Machine-learning estimates, not calculations

{"compound": "YbPd(111) on a TiSe2(0001) substrate", "method": "ML-r²SCAN+rVV10", "work of separation [J m⁻²]": 1.62}
{"compound": "Fm-3m La(111) on Pm-3n Cr3Si(100)", "method": "ML-r²SCAN+rVV10", "work of separation [J m⁻²]": 3.26}
{"compound": "V(100) on a HfC(100) substrate", "method": "ML-r²SCAN+rVV10", "work of separation [J m⁻²]": 3.45}
{"compound": "AgScSe2(10-14) on a CaHBr(001) substrate", "method": "ML-r²SCAN+rVV10", "work of separation [J m⁻²]": 0.35}
{"compound": "LaMg(110) on a MoO3(100) substrate", "method": "ML-r²SCAN+rVV10", "remark": "this method failed a lab check: work of separation", "work of separation [J m⁻²]": 4.69}
{"compound": "TaN(10-10) [P-6m2] on a BaZnO2(01-12) substrate", "method": "ML-r²SCAN+rVV10", "remark": "this method failed a lab check: work of separation", "work of separation [J m⁻²]": 1.39}
{"compound": "PtSi(100) on a Ti2GaC(0001) substrate", "method": "ML-r²SCAN+rVV10", "work of separation [J m⁻²]": 4.47}
{"compound": "Pt2Si(101) on a Tb(10-10) substrate", "method": "ML-r²SCAN+rVV10", "work of separation [J m⁻²]": 3.85}
{"compound": "BAs(110) on a ScPO4(100) substrate", "method": "ML-r²SCAN+rVV10", "work of separation [J m⁻²]": 0.28}
{"compound": "SiO2(100) [I-42d] on a cubic CdSe(110) substrate", "method": "ML-r²SCAN+rVV10", "work of separation [J m⁻²]": 1.11}
{"compound": "Sc5Ge3(10-10) on a ThNi2(10-10) substrate", "method": "ML-r²SCAN+rVV10", "work of separation [J m⁻²]": 3.75}
{"compound": "Cu3TaS4(110) on a Bi2In4S9(001) substrate", "method": "ML-r²SCAN+rVV10", "work of separation [J m⁻²]": 0.7}
{"compound": "orthorhombic perovskite-type CaTiO3(100) with a Na(110) overlayer", "method": "ML-r²SCAN+rVV10", "remark": "this method failed a lab check: a work of adhesion's change between two substrates", "work of separation [J m⁻²]": 0.76}
{"compound": "Zr5Si3(10-10) on a ZnF2(100) substrate", "method": "ML-r²SCAN+rVV10", "remark": "this method failed a lab check: work of separation", "work of separation [J m⁻²]": 2.93}
{"compound": "HfB2(11-20) on a TlI(010) substrate", "method": "ML-r²SCAN+rVV10", "remark": "this method failed a lab check: work of separation", "work of separation [J m⁻²]": 1.13}
{"compound": "ZrS3(001) on an AlAsO4(01-12) substrate", "method": "ML-r²SCAN+rVV10", "work of separation [J m⁻²]": 0.28}
{"compound": "BaAg5(11-21) on a ZrB12(100) substrate", "method": "ML-r²SCAN+rVV10", "work of separation [J m⁻²]": 2.09}
{"compound": "I4/mmm MoSi2(101) on P63/mmc Cd(10-10)", "method": "ML-r²SCAN+rVV10", "work of separation [J m⁻²]": 1.72}
{"compound": "MoC(10-10) on a MgO(100) substrate", "method": "ML-r²SCAN+rVV10", "remark": "this method failed a lab check: work of separation", "work of separation [J m⁻²]": 1.11}
{"compound": "Cr2AlC(0001) on a Tm(0001) substrate", "method": "ML-r²SCAN+rVV10", "work of separation [J m⁻²]": 3.86}
{"compound": "Au(111) on a K2PtCl4(001) substrate", "method": "ML-r²SCAN+rVV10", "remark": "this method failed a lab check: work of separation", "work of separation [J m⁻²]": 0.25}
{"compound": "FeNi3(100) on a rhombohedral Al2O3(01-12) substrate", "method": "ML-r²SCAN+rVV10", "remark": "this method failed a lab check: work of separation", "work of separation [J m⁻²]": 2}
{"compound": "YCu5(0001) on a ZnTe(100) substrate", "method": "ML-r²SCAN+rVV10", "remark": "this method failed a lab check: work of separation", "work of separation [J m⁻²]": 1.53}
{"compound": "Ta2Si(211) on a BP(100) substrate", "method": "ML-r²SCAN+rVV10", "remark": "this method failed a lab check: work of separation", "work of separation [J m⁻²]": 3.84}